Estimates, from a fitted model

# ML-estimated elastic constant C11 [GPa]
Mg₃Ag₄Hg₂I₁₄ = 22.7
TiCS = 274
RuNbV = 362
Zr0.35S0.65 = 137
Al₀.₁₆Co₆.₃₂Sn₀.₆₄W₀.₈₈ = 268
Rb₂GeCl₆ = 18.3
Na₉YN₄ = 73
CeTa (space group Pm3̄m) = 98